{"compound": "Fe₂K₄Lu₃S₁₀U", "space_group": "R3, No. 146", "method": "ML-r2SCAN+rVV10", "E(VB) − E(VB−1) in the spin channel of the valence-band maximum [eV]": 0.189}
{"compound": "Cl₂I₄NaU", "space_group": "C2, No. 5", "method": "ML-r2SCAN+U", "E(VB) − E(VB−1) in the spin channel of the valence-band maximum [eV]": 0.044}
{"compound": "LaCoSn2As4O16", "space_group": "P21/m", "method": "ML-r2SCAN+U", "E(VB) − E(VB−1) in the spin channel of the valence-band maximum [eV]": 0.012}
{"compound": "CaCuF₈Zn₂", "space_group": "Cmmm, No. 65", "method": "ML-DFT-r2SCAN", "E(VB) − E(VB−1) in the spin channel of the valence-band maximum [eV]": 0.631}
{"compound": "Be4NiFe3(SO4)4", "space_group": "Pm", "method": "ML-r2SCAN+U", "E(VB) − E(VB−1) in the spin channel of the valence-band maximum [eV]": 0.060}
{"compound": "SrTi2Fe2P4O17", "space_group": "P4/mmm", "method": "ML-r2SCAN+U", "E(VB) − E(VB−1) in the spin channel of the valence-band maximum [eV]": 0.002}
{"compound": "NiO₆Sc₂Si", "space_group": "R3, No. 146", "method": "ML-r2SCAN+U", "E(VB) − E(VB−1) in the spin channel of the valence-band maximum [eV]": 0.009}
{"compound": "Ba₂CoN₂", "space_group": "C2/m, No. 12", "method": "ML-DFT-r2SCAN", "E(VB) − E(VB−1) in the spin channel of the valence-band maximum [eV]": 0.088}
{"compound": "NiIn2S4", "space_group": "R-3m", "method": "ML-r2SCAN+rVV10", "E(VB) − E(VB−1) in the spin channel of the valence-band maximum [eV]": 0.018}
{"compound": "Co₂NbO₆", "space_group": "C2/m, No. 12", "method": "ML-r2SCAN+U", "E(VB) − E(VB−1) in the spin channel of the valence-band maximum [eV]": 0.104}
{"compound": "BaCr₄O₁₅TiY₄", "space_group": "Cmmm, No. 65", "method": "ML-r2SCAN+U", "E(VB) − E(VB−1) in the spin channel of the valence-band maximum [eV]": 0.007}
{"compound": "GdMo₂O₈Rb", "space_group": "Pmmm, No. 47", "method": "ML-DFT-r2SCAN", "E(VB) − E(VB−1) in the spin channel of the valence-band maximum [eV]": 0.012}